Surrogate-model predictions

{"compound": "m-HfO2", "system": "(Nb_Hf–Cu_i) defect complex", "method": "ML-predicted hybrid DFT (HSE06)", "remark": "shallow levels aren't counted", "charge-state transition level (+1/+2) referenced to the VBM [eV]": 3.43}